## melt-quenched amorphous AsSbSe (atomic ratio As:Sb:Se = 8:49:43)
ML-r²SCAN+rVV10 results
remark: a learned potential made the glass
mass density: 5.47 g/cm3